Estimated by a model fitted to DFT

Within ML-estimated r²SCAN+rVV10, InSb(110)/CsS(101) is found to have an interface separation energy of 0.27 J/m². Within ML-estimated r²SCAN+rVV10, Pm-3m FeCo(110) on P-6m2 LiPd(10-10) is found to have an interface separation energy of 3.77 J/m². ScB$_{2}$(10$\bar{1}$1)/Ru$_{7}$B$_{3}$(10$\bar{1}$0) was studied in ML-estimated r²SCAN+rVV10, where its interface separation energy equals 4.32 J/m². Within ML-estimated r²SCAN+rVV10, a Pd(001) coating on C40-type NbSi$_{2}$(0001) (remark: this method has passed no lab check, and failed one on pairs that react) is found to have a work of interfacial separation per unit area of 4.45 J/m². I41/amd Mo2N(001) on Pm-3m ErMg(100) was studied in ML-estimated r²SCAN+rVV10, where its interface separation energy equals 3.08 J/m². Within ML-estimated r²SCAN+rVV10, Pm-3m LiTl(100) on Fm-3m NdTe(100) is found to have an interface separation energy of 0.89 J/m². As$_{2}$Te$_{3}$(201)/cubic ZnS(110) was studied in ML-estimated r²SCAN+rVV10, where its interface separation energy equals 0.24 J/m². Cd(10$\bar{1}$0)/rhombohedral LaAlO$_{3}$(10$\bar{1}$1) was studied in ML-estimated r²SCAN+rVV10 (remark: this method failed a lab check: work of separation), where its interface separation energy equals 0.72 J/m².